Estimates for ideal, clean interfaces

When Pb(111) deposited on Mo-terminated CuAl2-type Mo$_{2}$B(001) is calculated with surrogate r2SCAN+rVV10 (remark: this method has passed no lab check, and failed one on pairs that react), the work of separation is 2.5 J/m².
When Pbcn FeAl3Si2(110) on Fd-3m ScNi2(111) is calculated with surrogate r2SCAN+rVV10, the work of separation is 4.2 J/m².
When a film of tetragonal InGaSb$_{2}$(001) [zincblende (100)] on rhombohedral AgInO$_{2}$(01-12) is calculated with surrogate r2SCAN+rVV10, the work of separation is 1 J/m².
We ran surrogate r2SCAN+rVV10 on a film of hexagonal Co(0001) on orthorhombic Cd$_{2}$GeAs$_{4}$(100) (remark: this method failed a lab check: work of separation) and found that its work of separation is 1.9 J/m².
We ran surrogate r2SCAN+rVV10 on P-31m InSiTe3(0001) on F-43m BAs(111)B and found that its work of separation is 0.4 J/m².
We ran surrogate r2SCAN+rVV10 on a film of cubic Mo$_{3}$Ga(100) on NaCl-type HoS(100) and found that its work of separation is 2.1 J/m².
We ran surrogate r2SCAN+rVV10 on a film of tetragonal Pt$_{3}$Ge(101) on monoclinic TaTe$_{2}$(20-1) and found that its work of separation is 1.2 J/m².
We ran surrogate r2SCAN+rVV10 on Pm-3m LaMg(100) on P-3m1 MgI2(01-11) (remark: this method failed a lab check: work of separation) and found that its work of separation is 0.8 J/m².
When a film of hexagonal Ru$_{2}$B$_{3}$(10-12) on monoclinic MoO$_{2}$(010) is calculated with surrogate r2SCAN+rVV10, the work of separation is 2.3 J/m².
When P63mc MoN(10-11) on Pnma Ir2Si(001) is calculated with surrogate r2SCAN+rVV10, the work of separation is 3.3 J/m².
When a film of orthorhombic VB(010) on B2 TiTc(111) is calculated with surrogate r2SCAN+rVV10, the work of separation is 5.4 J/m².
We ran surrogate r2SCAN+rVV10 on a film of D88 Ti$_{5}$Si$_{3}$(10-10) on rhombohedral RbErO$_{2}$(10-14) (remark: this method failed a lab check: work of separation) and found that its work of separation is 1.7 J/m².